# Neural-network predictions (not simulated directly)

When Ra3Pa2O8 (space group R-3m) is calculated with ML-r²SCAN shifted to the HSE06 gap, the refractive index at 589 nm is 2.00. When RbCON4H (space group C2/m) is calculated with ML-r²SCAN shifted to the HSE06 gap, the refractive index at 589 nm is 1.68.